Estimated by a model fitted to DFT

We ran estimated r2SCAN+rVV10 on ZrSi2 (001) (Cmcm) on a Pt (110) (Fm-3m) substrate and found that its work of separation is 4.76 J/m². We ran estimated r2SCAN+rVV10 on TaB2 (0001) (P6/mmm) on a WC (11-20) (P-6m2) substrate and found that its work of separation is 5.23 J/m². We ran estimated r2SCAN+rVV10 on Rh2P (110) (Fm-3m) on a PtTe (0001) (R-3m) substrate and found that its work of separation is 1.47 J/m². When TbAs (100) (Fm-3m) on a MgAl2C2 (0001) (P-3m1) substrate is calculated with estimated r2SCAN+rVV10 (remark: this method failed a lab check: work of separation), the work of separation is 1.02 J/m².